ML estimates for materials that may not exist:

ML-r2SCAN+rVV10 with HSE06 band edges run on BeCd3Te4 (space group No. 121), substitutional Li impurity at the Cd site (Li(Cd)), under the most favorable growth conditions for the defect (remark: further charges may be stable) finished: defect formation energy at mid-gap = -0.11 eV
ML-r2SCAN run on glassy Si0.57Y0.23Al0.15Ti0.05OxNy (N/(N+O) = 0.3) (remark: a learned potential made the glass) finished: formation energy = -2.56 eV/atom
ML-r2SCAN with HSE06 band edges run on Cu3VS4 (space group P-43m), Ti on V's site, in the growth that favours it most (remark: further charges may be stable) finished: defect formation energy at mid-gap = 0.20 eV
ML-r2SCAN run on ClMgO4SeTl (space group No. 14) (remark: without LO-TO splitting) finished: top zone-centre optical mode = 899 cm^-1
ML-r2SCAN+rVV10 run on glassy W0.48Si0.27P0.25O2.605 (remark: a learned potential made the glass) finished: density = 4.06 g/cc
ML-r2SCAN+rVV10 run on glassy Bi0.49La0.29Sn0.22O1.61 (remark: a learned potential made the glass) finished: density = 7.25 g/cc
ML-r2SCAN+rVV10 run on rhombohedral RbSmO2 (0001) on cubic zirconia (111) (remark: this method failed a lab check) finished: work of separation = 0.24 J m⁻²
ML-r2SCAN+rVV10 run on AcRb2Te4U (space group No. 10) finished: hole mass = 3.9 m₀
ML-r2SCAN+U run on NiO6Se2 (space group No. 14) finished: K_0 = 47.6 GPa
ML-r2SCAN run on Al7Ba8GaN24Si8 (space group No. 4) finished: ε_elec from r2SCAN = 4.78
ML-r2SCAN+rVV10 with HSE06 band edges run on cubic titanium nitride (100)/cubic aluminum arsenide (110) interface (remark: this method failed a lab check) finished: n-type Schottky barrier height = 0.95 eV
ML-RPBE run on FePd5Ga2 (space group P4/mmm), (111) surface finished: ΔE_N (RPBE) = 0.65 eV
ML-r2SCAN+rVV10 with HSE06 band edges run on film of tetragonal silver tetrafluoroaurate (100) on orthorhombic AlGaN2 (010) [wurtzite (10-10)] finished: E_v(AgAuF4) - E_v(AlGaN2) = -0.01 eV
ML-r2SCAN with HSE06 band edges run on C36H34N2 (space group No. 2), substitutional S impurity at the N site (S(N)) (remark: further charges may be stable) finished: transition level ε(+/0) measured from the VBM = 1.43 eV
an ML model of the study of adsorption in HSE06 (starting from r2SCAN's structures) run on Ge3O8Sn(12-2) (space group No. 10) finished: HSE06 adsorption energy of H = -0.54 eV
ML-HSE06 on a learned potential's paths run on K2Sc2ZrS6 (space group C2/m), Sc migration by the interstitial mechanism, charge: 1, path: the easiest finished: migration energy ΔE_m = 1.70 eV